Estimates, from a fitted model

For each compound: ML-estimated atomic volume Ω [Å³]; ML-estimated thermal conductivity [W m⁻¹ K⁻¹]
VAl2.2Be0.8 = 13.40 17
K2VTa2O8 = 14.53 1.8
Rh0.2Ni0.8 = 11.55 74
Na3YGe2O7 [P63/mcm] = 14.12 2.4
LuMnCu4 = 14.64 25
LiMgGaPt = 14.79 68
F4IK = 18.49 0.8
Sr(OH)Cl = 17.37 2.8
NdCoC2 = 13.03 6.2
BaCuCS3F2 = 18.73 1.2
F10Li2Na5Tb = 12.37 1.7
K3DyP2O8 = 14.68 1.7
Hf2ZrNi4Sb4 = 19.48 4.0
Cu1.5Ag1.5PSe4 = 22.1 0.45
Ca2ZrGeO6 [Fm-3m] = 11.65 4.6
HoSi2Al2C = 16.31 22
HgSb4I6 = 38.0 0.49
Mn5Si8N16 = 10.75 14
VSn1.84Ga0.16 = 19.81 1.9
Yb3Ga13Co4 = 16.20 18